Surrogate-model predictions

cubic Mg₂Sn(111) deposited on cubic Rb₂TeCl₆(111)
functional: ML-predicted r²SCAN+rVV10
interface separation energy: 0.65 J/m²

R-3m RbTbSe2(10-14) on P212121 Ag2GeO3(011)
functional: ML-predicted r²SCAN+rVV10
interface separation energy: 1.2 J/m²